Surrogate-model predictions

We ran surrogate HSE06 on Hf migration by the interstitial mechanism in Cu2O (Pn-3m) (cuprite, charge +1) and found that its migration barrier is 1.07 eV.
We ran ML-predicted HSE06 on Li occupying one Ga site and P occupying one Ga site on neighbouring sites in wurtzite GaN (remark: shallow levels aren't counted) and found that its transition level below conduction band (+1/0) is 2.68 eV.
When Cu on Ga's site next to Mo on In's site in CuAu-I ordered InGaAs2 (an ordered alloy) is calculated with estimated HSE06, the complex binding energy with E_F at mid-gap is 0.51 eV.
We ran ML-estimated HSE06 on the Ba_Hf-C_i complex in monoclinic HfO2 (P21/c) (remark: shallow levels aren't counted) and found that its -2/-3 charge-state transition energy above the VBM is 4.2 eV.
When an oxygen atom at an interstitial site beside a beryllium interstitial in α-Ge is calculated with estimated HSE06, the binding energy for all-neutral constituents is 0.67 eV.
When Br interstitial in the -1 charge state in rutile SnO2 is calculated with estimated r2SCAN, the energy barrier for diffusion (excluding formation) is 0.39 eV.
When a nearest-neighbor pair of a Li_i interstitial and beryllium in place of one zirconium atom in monoclinic ZrO2 is calculated with surrogate HSE06, the binding energy (positive if they attract) (between neutral defects) is 4.98 eV.
When a complex of Sc at an Al site and a missing O atom in sapphire (Al2O3) is calculated with ML-predicted HSE06, the binding energy with the Fermi level at mid-gap is 0.56 eV.
When the 0 state of the interstitial As atom in diamond is calculated with ML-r2SCAN, the diffusion barrier is 4.35 eV.
When one F atom in place of a host O atom immediately neighbouring one Be atom in place of a host Hf atom in HfZrO4 (Pc) (an ordered alloy) is calculated with ML-estimated HSE06, the binding energy (positive if they attract) (Be_Hf(0) + F_O(+1) → Be_Hf–F_O(+1)) is 0.71 eV.
We ran ML-estimated HSE06 on C on Zn's site next to interstitial Fe in zinc-blende ZnSe (F-43m) and found that its binding energy (positive if they attract) (C_Zn(-1) + Fe_i(0) → C_Zn–Fe_i(-1)) is 1.7 eV.
We ran ML-estimated HSE06 on the Ge_Si-Zn_Si pair in α-quartz SiO2 (P3221) and found that its stabilization energy of the pair in Ge_Si(0) + Zn_Si(-1) → Ge_Si–Zn_Si(-1) is 0.14 eV.
When Ta occupying one La site with C at an interstitial site as its nearest neighbour in rhombohedral LaAlO3 (R-3c) is calculated with ML-HSE06 (remark: shallow levels aren't counted), the transition level above valence band (+2/+1) is 3.39 eV.
We ran ML-predicted HSE06 on a Te atom occupying an O site next to a W atom occupying a Zr site in zircon (ZrSiO4) and found that its reaction energy gain for Te_O(+2) + W_Zr(+2) → Te_O–W_Zr(+4) is -0.8 eV.
We ran ML-predicted HSE06 on Ca substituting for Si paired with O at a N site in beta-Si3N4 (remark: shallow levels aren't counted) and found that its ε(-1/-3) referenced to the valence band edge is 5.41 eV.
We ran ML-predicted r2SCAN on I_W with a neighbouring V_W in W (Im-3m) (bcc) and found that its rate-limiting migration barrier is 2.2 eV.
When Sb_Ca with a neighbouring V_Ca with charge +1 in fluorite CaF2 is calculated with ML-r2SCAN, the diffusion barrier is 2.64 eV.
When the Al_Ga-I_O complex in crystalline InGaZnO4, with Ga and Zn ordered in rows is calculated with estimated HSE06, the stabilization energy of the pair in Al_Ga(0) + I_O(+1) → Al_Ga–I_O(+1) is 0.12 eV.
We ran surrogate r2SCAN on migration of interstitial antimony in CdTe (F-43m) (zinc-blende, charge -1) and found that its migration barrier is 0.68 eV.
When Se substituting for As adjacent to Ge on the Ga sublattice in ZB GaAs is calculated with ML-estimated HSE06, the Fermi-level-dependent binding energy at the conduction band's bottom is 0.07 eV.
When the nearest-neighbour pair of Re substituting for Sc and interstitial Ni in cubic Sc2O3 is calculated with estimated HSE06 (remark: shallow levels aren't counted), the 0/-1 charge-state transition energy above the VBM is 4.92 eV.
When substitutional Fe on the B site and substitutional O on the N site side by side in cubic BN is calculated with surrogate HSE06 (remark: shallow levels aren't counted), the transition level above valence band (+1/0) is 2.54 eV.
When N at an interstitial site directly beside Mo substituting for Ga in monoclinic Ga2O3 is calculated with surrogate HSE06, the energy lowering upon pairing, Mo_Ga(+1) + N_i(-1) → Mo_Ga–N_i(0) is 1.19 eV.
When Cl migration by the vacancy mechanism in TiN (Fm-3m) (rock-salt, on Ti's site, paired with a vacancy of Ti) is calculated with ML-estimated r2SCAN, the kinetic barrier to long-range diffusion is 4.01 eV.